Formula & Symmetry & Case & Functional & Remark & Result \\
\hline
TmCuGa$_5$O$_{10}$ & C2/c, no. 15 & - & ML-DFT (r2SCAN) & - & shear modulus 65 GPa \\
GaCu$_3$Ag$_4$ & Pm$\bar{3}$m, no. 221 & - & ML-DFT-PBEsol & - & phonon-limited resistivity at 300 K 4.59 μΩ cm \\
IrLa on amorphous ZrO2 with 7 O/nm² between them & - & - & ML-DFT (r2SCAN) & a learned potential made the glass; this method failed a lab check & effective work function 3.73 eV \\
I41/amd HfSiO4(101) on Pnma LaAsTe(100) & - & - & ML-r2SCAN+rVV10 with HSE06 band edges & - & valence offset (film less substrate) -4.48 eV \\
Nb$_8$Pt & I4/mmm, no. 139 & - & ML-DFT (r2SCAN) & - & plasma frequency 5.06 eV \\
Ti$_5$Ga$_2$P$_2$ & Cmce, no. 64 & - & ML-DFT (r2SCAN) & without LO-TO splitting & highest zone-center phonon 414 cm⁻¹ \\
YGaSb$_2$O$_6$ & P$\bar{3}$1c, no. 163 & - & ML-r2SCAN+U & - & formation energy -2.23 eV per atom \\
crystalline ZrRe gate electrode on amorphous zirconia, with 4.5 O/nm² at the interface & - & - & ML-DFT (r2SCAN) & a learned potential made the glass; this method failed a lab check & effective work function 3.60 eV \\
Y$_2$Ni$_{16}$Ga & R3m, no. 160 & - & ML-DFT (r2SCAN) & - & phonon-limited resistivity at 300 K 25.6 μΩ cm \\
Hf2VRe4Si2B2 & P3m1 & (0001) surface & ML-RPBE & - & adsorption energy of N by RPBE -1.51 eV \\
Nb$_3$Rh/InAlAs$_2$(110) contact & - & - & ML-DFT (r2SCAN) & - & interface energy 0.73 J/m² \\
bilayer LaPS4 & - & - & ML-r2SCAN+rVV10 & this method failed a lab check & work of separation 0.241 J/m² \\
orthorhombic Ba$_2$ZnSb$_2$(010) on a hexagonal holmium(0001) substrate & - & - & ML-r2SCAN+rVV10 & this method failed a lab check & work of separation 1.26 J/m² \\
Fr$_4$Cs$_2$Sr$_2$ZnP$_4$ & P1, no. 1 & - & ML-DFT (r2SCAN) & - & hole mass 2.37 m_e \\
silicon carbide (110) [F$\bar{4}$3m]/tetragonal lanthanum oxyfluoride (100) heterointerface & - & - & ML-r2SCAN+rVV10 with HSE06 band edges & - & valence offset (film less substrate) 2.18 eV \\
Sc$_3$NpP$_2$N$_8$ & I4/m, no. 87 & - & ML-DFT (r2SCAN) & - & electron effective mass 4.1 electron masses \\